Surrogate-model predictions

zinc-blende cadmium(II) telluride, Zr diffusing interstitially, 1+ charge state
functional: surrogate DFT-r2SCAN
migration barrier: 1.21 eV